TiCo2Be in R-3m by ML-r2SCAN+rVV10 → heat of formation -0.2 eV/atom
tetragonal La4AlTe3 in P4/mmm by ML-DFT (r2SCAN) → heat of formation -1.5 eV/atom